Estimated by a model fitted to DFT

## Al(111) on MgWO4(010) (wolframite structure)
estimated r²SCAN+rVV10 results
remark: this method failed a lab check: a work of adhesion's change between two substrates
work of interfacial separation per unit area: 0.64 J/m²